According to ML-r²SCANh, monoclinic TiSc2Te3O11 (space group C2/c) has a static dielectric constant κ of 26.1.

At the ML-PBEsol+U level, tetragonal Ba2SiRuO6 (space group I4/m) shows a static dielectric constant κ of 25.5.